the (01-13) trigonal Hf₆B surface in P-3m1, no. 164 was studied in ML-DFT (r2SCAN), where its electron work function equals 3.9 eV.
V(Se)× in rhombohedral Ba₆Ca₂As₂Se₅ in R-3m, no. 166 (Se-rich chemical potentials) was studied in ML-r2SCAN+rVV10, where its E_f equals 5.0 eV.
CaCoAsO4 in Pnma was studied in ML-r2SCAN+U, where its bulk modulus K equals 99 GPa.
glassy Fe₆₉W₈Ta₆P₁₇ (at.%) was studied in ML-DFT (r2SCAN) (remark: a learned potential made the glass), where its formation energy equals 0.0 eV/atom.
the interface between largely disordered LuY and a-Al₂O₃, interfacial oxygen 4.5 nm⁻² was studied in ML-DFT (r2SCAN) (remark: a learned potential made the glass), where its W_sep (unrelaxed) equals 4.2 J/m^2.
Within ML-DFT (r2SCAN), monoclinic ZrBe₁₂Si in C2/m, no. 12 is found to have a formation energy from the elements of -0.1 eV/atom.
Within ML-DD-RSH-CAM, O(P) in tetragonal MgP₂ in P4₃2₁2, no. 96 (remark: further charges may be stable) is found to have an ε(0/−1) − E_v of 1.5 eV.
Li(Sr) in cubic SrSe in Fm-3m, no. 225 was studied in ML-r2SCAN+rVV10 with HSE06 band edges (remark: further charges may be stable), where its ε(0/−1) − E_v equals 0.5 eV.
Within ML-DFT (r2SCAN), (TiO₂)₀.₇₃₃(Y₂O₃)₀.₁₆₃(SiO₂)₀.₁₀₅ glass (remark: a learned potential made the glass) is found to have an estimated electronic gap counting tail states of 3.1 eV.
the (0 1 0) orthorhombic Rb₇H₅Se surface in Cmcm, no. 63 (from the bulk band edges) was studied in ML-r2SCAN+rVV10, where its IP equals 3.2 eV.
the (1 0 0) orthorhombic K₂CdF₄ surface in Pbam, no. 55 was studied in ML-r2SCAN+rVV10, where its IP equals 6.6 eV.
ScPd3 on diamond(001) was studied in ML-r2SCAN with HSE06 band edges (remark: this method failed a lab check), where its Schottky barrier to the conduction band equals 4.3 eV.
Li(Ca) in trigonal CaZn₂As₂ in P-3m1, no. 164 was studied in ML-hybrid DFT (HSE06) (remark: further charges may be stable), where its ε(0/−1) − E_v equals 0.0 eV.
Ga₈Se₂₅S₆₇ glass (at.%) was studied in ML-r2SCAN+rVV10 (remark: a learned potential made the glass), where its formation energy equals 0.0 eV/atom.
Within ML-r2SCAN+rVV10, ML HfS₂ in contact with As (0001) is found to have a W_ad (unrelaxed) of 0.3 J/m^2.
monoclinic Ca₃HfAgTeH₆O₇ in P2, no. 3 was studied in ML-DFT (r2SCAN), where its average electron effective mass equals 0.8 m0.
the (0001) trigonal Ta₇Ge₂N₁₀ surface in P-3m1, no. 164 was studied in ML-DFT (r2SCAN), where its electron work function equals 5.3 eV.
Within an ML model of a learned potential, Ge₁₃Si₅Sb₄₄Se₃₀S₈ glass (at.%) is found to have a dens. of 5.0 g/cm³.
F on O's site in TeO2 in Fdd2 was studied in ML-hybrid DFT (HSE06) (remark: further charges may be stable), where its ε(+1/0) − E_v equals 3.0 eV.
Within ML-r2SCAN+rVV10, K2ZrSn3O9 in P63/m is found to have a G of 36 GPa.
Within ML-DFT (r2SCAN), monoclinic Lu₂MoO₆ in P2/c, no. 13 is found to have a G of 78 GPa.
Within ML-r2SCAN, from the Fermi surface, tetragonal Ta₂B in I4/mcm, no. 140 is found to have a directionally averaged Drude plasma energy of 4.7 eV.
Within ML-r2SCAN+rVV10, V-terminated VB₂ (0001) (aluminium diboride structure) with an In (101) overlayer (remark: this method failed a lab check) is found to have an interfacial work of separation of 3.2 J/m^2.
Within ML-r2SCAN+U, Mn2LuNbO6 in R3 is found to have an average electron effective mass of 4 m0.